Approximate values: calculated results with some random noise added.

Checked the approximate r2SCAN interstitial site energy in the bulk-like region of GaP, referenced to the main interfacial site for Br as an interstitial at the interface of GaP on Si(001) (1.69×10¹⁴ per cm²) and got 0.4 eV.
Here the dopant energy on the In sublattice deep inside In0.5Al0.5As, relative to the primary interface site for interfacial Sc occupying Al or In lattice sites in the In0.5Al0.5As/InP(001) heterostructure (1.43×10¹⁴ per cm²) is given by approximate r2SCAN as about 0.28 eV.
The interstitial site energy in the bulk-like region of GaAs, referenced to the main interfacial site for Cu_i at the In0.25Ga0.75As/GaAs(001) heterointerface (1.56×10¹⁴ per cm²), according to approximate r2SCAN, is about 0.10 eV.
For an interfacial Pb_Ge or Pb_Si defect in the Si0.75Ge0.25/Si(110) heterostructure (1.19×10¹⁴ per cm²) (remark: the alloy is an ordered stand-in), the approximate r2SCAN substitutional impurity energy in the bulk of the silicon, referenced to the principal interfacial site is -0.01 eV.
With exchange and correlation described by approximate r2SCAN, the dopant energy on the Si sublattice deep inside Si0.5Ge0.5, relative to the primary interface site for an interfacial Ga_Ge or Ga_Si defect in the Si0.5Ge0.5/Si(001) heterostructure (1.69×10¹⁴ per cm²) (remark: the alloy is an ordered stand-in) is -0.1 eV.
